Estimated by a model fitted to DFT

formula; theory; remark; result
cubic BP(111)A with a monoclinic Ni5Ge3(110) overlayer; estimated r2SCAN+rVV10; this method failed a lab check: work of separation; separation work 3.43 J/m2
film of Ca(001) on Sn-terminated SrSnO3(010) (orthorhombic perovskite structure); estimated r2SCAN+rVV10; this method failed a lab check: a work of adhesion's change between two substrates; ideal work of separation (W_sep) 3.26 J/m2